Estimates, from a fitted model

For each compound: ML-estimated bandgap [electron volts]; ML-estimated formation enthalpy [eV/atom]; ML-estimated thermal conductivity [W/(m K)]; ML-estimated melting point T_m [K]
BiTi2RbO6: 3.3 -2.63 1.6 1387
PbCuO3: 1.6 -0.86 3.8 1178
Al2.01SiO4.43F1.52H0.48: 8.8 -3.33 6.7 1539
NaAlSnS4: 2.9 -1.03 1.5 997
Ag3As0.18Sb0.82S3: 2.0 -0.19 0.28 757
BeNaS: 2.7 -1.01 7.6 1273
Sr2.67La0.53Sn0.47In2.33Se8: 2.1 -1.41 0.55 1258
Bi2SeCl2O11: 4.3 -0.57 1.0 694